Surrogate-model predictions

Within ML-estimated r2SCAN+rVV10, yttrium phosphide (100) on top of vanadium aluminum carbide (0001) is found to have a work of separation of 2.78 J/m². zirconium nitride (100) on top of LuPd(100) was studied in ML-estimated r2SCAN+rVV10, where its work of separation equals 3.37 J/m². Nb3Au(111) on top of CaAgAs(0001) was studied in ML-estimated r2SCAN+rVV10 (remark: this method failed a lab check: work of separation), where its work of separation equals 1.62 J/m². scandium trialuminide (110) on top of cubic zirconia(110) was studied in ML-estimated r2SCAN+rVV10 (remark: this method failed a lab check: work of separation), where its work of separation equals 1.62 J/m². YAg(110) on top of calcium pyrotantalate (110) was studied in ML-estimated r2SCAN+rVV10 (remark: this method failed a lab check: work of separation), where its work of separation equals 1.39 J/m². the barium(110)/Ti-terminated 211 MAX-type Ti2AlN(0001) interface was studied in ML-estimated r2SCAN+rVV10 (remark: this method has passed no lab check, and failed one on pairs that react), where its work of separation equals 2.02 J/m². Within ML-estimated r2SCAN+rVV10, tungsten disilicide (001) on top of Sr2Nb5O9(001) is found to have a work of separation of 1.5 J/m². Within ML-estimated r2SCAN+rVV10, Pm-3m CoGa(110) on P21/m ZrTe3(10-1) is found to have a work of separation of 1.28 J/m².